Approximate values: calculated results with some random noise added.

Our approximate HSE06 estimate of the segregation energy (from the interior of AlAs) for Se_As at the AlAs/GaAs(001) interface (impurity sheet density 1.56×10¹⁴ cm⁻²) is about 0.1 eV.
With exchange and correlation described by approximate HSE06, the transition level above valence band (-1/-2) for a C_S-Ta_W pair in 2H-WS₂ (#194) is about 1.18 eV.
Estimated conduction offset (film less substrate) for a hexagonal InGaO₃(0001)/orthorhombic LaYO₃(110) heterostructure (approximate r2SCAN+rVV10 with HSE06 band edges): -3.7 eV.
We consider beryllium sitting on aluminum or indium sites where the In₀.₅Al₀.₅As layer meets the underlying InP(001) (impurity sheet density 1.43×10¹⁴ cm⁻²), for which the approximate r2SCAN segregation energy (from the interior of In0.5Al0.5As) is about 0.0 eV.
Using approximate HSE06, we find that the segregation energy (from the interior of GaP) for the O interstitial at the interface between GaP and the Si(001) substrate (impurity sheet density 1.69×10¹⁴ cm⁻²) is about -1.6 eV.
With approximate r2SCAN, the migration barrier (along [0 0 1]) for migration of the Ni interstitial in zircon-type HfSiO₄ (q=0) is about 0.10 eV.
In the approximate r2SCAN description of Ti on Hf's site next to interstitial O in HfO2 (Pca21) (remark: Ti_Hf–O_i(-6) may not be converged), the metastable transition level above valence band (-5/-6) is about 5.18 eV.
If approximate r2SCAN+rVV10 with HSE06 band edges is used for a hexagonal MoS₂(0001)/tetragonal BiOF(001) heterostructure, the resulting valence offset (film less substrate) is about 1.69 eV.
The table lists the approximate r2SCAN top of the highest hop in which the guest moves for migration of the N_O–V_O pair in zircon-type ZrSiO₄ (q=-1) (remark: At the highest saddle the closed shell isn't the lowest electronic state) as 4.07 eV.
Going by approximate r2SCAN, the upper bound on the migration barrier (in all three dimensions) for migration of the P interstitial in wurtzite GaN (q=+3) should be 1.27 eV.
The conduction offset (film less substrate) obtained with approximate r2SCAN+rVV10 with HSE06 band edges for an orthorhombic BaMgF₄(010)/cubic SiGe(110) heterostructure is about 0.6 eV.
Modelling a N_O-Y_Hf pair in ordered Hf₀.₅Zr₀.₅O₂ (#7, ordered alloy) (remark: the host may rearrange around N_O–Y_Hf(+4); N_O–Y_Hf(+4) may not be converged) with approximate HSE06, one finds that the transition level below conduction band (+4/+3) is 4.57 eV.
Q: What is the approximate r2SCAN+rVV10 with HSE06 band edges conduction offset (film less substrate) for a tetragonal La₂O₂Te(103)/trigonal CaMg₂Sb₂(0001) heterostructure? A: about 0.5 eV.
For the lowest energy found relative to the nearest pair (charge +1, 4.74 Å apart) of Cl on S's site next to a vacancy of S in 2H-WS2 (P63/mmc), approximate r2SCAN yields 0.06 eV.
In approximate r2SCAN+rVV10 with HSE06 band edges, the hole barrier from the lower sheet into the upper associated with the 2D heterostructure SnSe₂/WSe₂ (remark: this method failed a lab check: barrier for holes) is 1.2 eV.
The approximate PBE0 number for the transition level above valence band (0/-2) of B on Mg's site next to N on O's site in MgO (Fm-3m) is 6.55 eV.
Q: What is the approximate HSE06 + spin-orbit coupling hole barrier from the first layer into the second for InAs/In0.25Ga0.75As0.3125Sb0.6875 on AlP0.25Sb0.75(001)? A: -0.34 eV.
For reference, the approximate r2SCAN+rVV10 work of separation for cubic CoSi(110) deposited on orthorhombic Ca₂Ge(011) (remark: this method failed a lab check: work of separation) is 2.03 J/m².
